Surrogate-model predictions

1. Imma BaPbO3(001) on Pm-3m BaZrO3(110): ML-estimated r2SCAN+rVV10 work of separation 2.9 J/m²
2. Pm-3m TiRu(110) on P4/nmm LaCuOSe(100): ML-estimated r2SCAN+rVV10 (remark: this method failed a lab check: work of separation) work of separation 2.2 J/m²
3. SrMg(100)/ThRh3(111) interface: ML-estimated r2SCAN+rVV10 work of separation 2.6 J/m²
4. Pt(001) on BeO(10−10) (wurtzite structure): ML-estimated r2SCAN+rVV10 (remark: this method failed a lab check: a work of adhesion's change between two substrates) work of separation 0.9 J/m²